However they are worded, all statements below give machine-learned estimates of the named method's results, not calculations or measurements. Some random noise has been added.

Note on Fe2P-type Pd2Si(0001) coated with Ir(111), with carbon at a dose of 6.5e14 cm^-2 at the boundary (remark: this method has passed no lab check, and failed one on pairs that react): relaxed work of separation (impurity left on the energetically preferred surface) with estimated r2SCAN+rVV10 is about 2.8 J m⁻².
According to estimated r2SCAN+rVV10, the relaxed work of separation (impurity left on the energetically preferred surface) for Al(111) on antifluorite-type Li2O(111) with carbon at 3.2 atoms per nm² trapped beneath the film (remark: this method failed a lab check: a work of adhesion's change between two substrates) equals 0.66 J m⁻².
Property: relaxed separation work; system: a film of Ti(0001) on WC-terminated ζ-Fe2N-type W2C(110) with sulfur at 8.8 atoms per nm² at the interface (remark: this method has passed no lab check, and failed one on pairs that react); estimated r2SCAN+rVV10 value: 2.9 J m⁻².
This section concerns the interface between In(101) and ZrO2(111) (baddeleyite type) containing 2.7 atoms/nm² of fluorine (remark: this method failed a lab check: a work of adhesion's change between two substrates), whose impurity-modified work of separation in estimated r2SCAN+rVV10 is 1.1 J m⁻².
The estimated r2SCAN+rVV10 prediction for the relaxed separation work of the Au(111)/rhombohedral trifluoride-type AlF3(01-12) boundary decorated with a sheet density of 1.0e15 boron atoms per cm² (remark: this method failed a lab check: a work of adhesion's change between two substrates) is 0.2 J m⁻².
At the estimated r2SCAN level, the relaxed separation energy per unit area for the Sn(100)/rock salt-type HfN(001) interface after the addition of 8.9e14 atoms/cm² of manganese (remark: not checked against measurements) is 2.9 J m⁻².
For reference, the estimated r2SCAN+rVV10 interfacial work of separation (both surfaces relaxed, impurity retained by the one that binds it more strongly) for an interface holding 1.8e14 atoms/cm² of oxygen between Au(111) and B-terminated aluminium diboride-type TiB2(0001) (remark: this method has passed no lab check, and failed one on pairs that react) is about 2.37 J m⁻².
Entry for an interface holding boron at 6.3 atoms per nm² between Ca(111) and C-terminated tungsten carbide-type WC(0001) (remark: this method has passed no lab check, and failed one on pairs that react): estimated r2SCAN+rVV10 work of adhesion (energy per area to part the interface into relaxed surfaces, leaving the impurity where the energy is lower) = 2.99 J m⁻².
The relaxed separation work (lower of the values for leaving the impurity on the film or on the substrate) obtained with estimated r2SCAN for Re(0001) on MnP-type PdSi(011) with an amount of oxygen equivalent to 0.58 ML where the two meet (remark: not checked against measurements) is 0.68 J m⁻².
This section concerns Ni(111) bonded to Ta-terminated TaN(0001) (tungsten carbide type) with 1.2e15 fluorine atoms per square centimetre in between (remark: this method has passed no lab check, and failed one on pairs that react), whose work of separation (relaxed separated slabs minus the joined interface, per unit area, with the impurity on its preferred side) in estimated r2SCAN+rVV10 is about 0.3 J m⁻².
The relaxed work of separation (cost per unit area of detaching the film, with the impurity on the more favourable face) that estimated r2SCAN+rVV10 assigns to the Y(0001)/anti-CdI2-type Ta2C(01-11) boundary decorated with boron at 0.83 monolayer coverage (remark: this method has passed no lab check, and failed one on pairs that react) is 3.8 J m⁻².
Question: For Bi(0001) on wurtzite-type GaN(10-10) with silicon at 2.3 atoms per nm² where the two meet (remark: this method failed its lab check), what is the interfacial work of separation in estimated r2SCAN+rVV10? Answer: about 0.8 J m⁻².
Turning to the Pd(111)/ζ-Fe2N-type Mo2C(101) interface after the addition of 3.5e14 atoms/cm² of oxygen (remark: this method has passed no lab check, and failed one on pairs that react), the estimated r2SCAN+rVV10 impurity-modified work of separation amounts to 2.6 J m⁻².
Checked the estimated r2SCAN+rVV10 interfacial work of separation (both surfaces relaxed, impurity retained by the one that binds it more strongly) for an interface holding 2.9e14 nitrogen atoms per square centimetre between Mo(110) and bixbyite-type Sc2O3(110) (remark: this method failed a lab check: a work of adhesion's change between two substrates) and got 1.3 J m⁻².
Modelling Cu(111)/Ti-terminated aluminium diboride-type TiB2(0001) with 0.54 ML of chromium between film and substrate (remark: not checked against measurements) with estimated r2SCAN, one finds that the relaxed separation work is about 3.0 J m⁻².
Modelling TaN(110) (rock salt type) covered first with 0.17 ML of sulfur and then with W(110) (remark: this method has passed no lab check, and failed one on pairs that react) with estimated r2SCAN+rVV10, one finds that the relaxed interfacial work of separation is 2.6 J m⁻².
The value we adopt for the estimated r2SCAN work of separation after relaxation of Ta(110) deposited over 0.92 ML of nitrogen on N-terminated ε-Fe2N-type Ta2N(11-21) (remark: not checked against measurements) is 2.50 J m⁻².
